Estimates, from a fitted model

For each compound: ML-estimated κ_L [W m⁻¹ K⁻¹]; ML-estimated formation enthalpy [eV/atom]; ML-estimated melting point [K]; ML-estimated highest Raman-active frequency [cm⁻¹]
Ta5Si2P2 = 12.0 -0.76 2391 500
SnTi0.01Se [R3m] = 0.79 -0.46 1008 160
In2Cs2Sb3 = 0.64 -0.42 892 190
P2Te = 4.37 -0.05 821 460
Fe5SiSn = 3.31 -0.13 1433 340
Cu2PbS2 = 1.07 -0.36 1086 300
Ba0.92Fe3.96Ru0.04Sb12.04 = 1.92 -0.21 1161 250
InNaGeSe4 = 1.03 -0.70 907 300
MnNiP2 [P63/mmc] = 9.8 -0.49 1313 450
ZrSeAs = 6.4 -1.24 1751 260
ErNSn = 6.9 -1.15 1661 520
Ga8Sr3 = 1.98 -0.43 1081 220
Pt0.995Ir0.005P2 = 48.4 -0.77 1855 500
Nd0.0091Ce0.9009Fe4Sb11.97 = 1.53 -0.23 1219 260
SnZnAg2Te4 = 1.06 -0.25 964 190
Lu6SO12 = 2.91 -3.47 2232 970
Zn2AlHf = 8.4 -0.40 1506 290
Zn0.13Hg0.87S = 0.60 -0.33 1057 340
Pt0.99Rh0.01As2 = 19.0 -0.61 1613 290
Zn1.6008Cd0.0843Fe2.21S5 = 7.2 -0.71 1328 380
Ga2Li3Ba6P7 = 1.71 -1.07 1483 380
Pt0.98Rh0.02As2 = 18.0 -0.61 1597 290